Predictions of a model fitted to DFT for possibly hypothetical materials.

According to ML-r²SCAN, RbCu2MnS4 [Ama2] has a splitting of the top two valence bands of 0.008 eV.

According to ML-r²SCAN, Sr2(CO3)Cl2 [P4/mbm] has a highest infrared-active longitudinal optical mode frequency of 1604 cm⁻¹.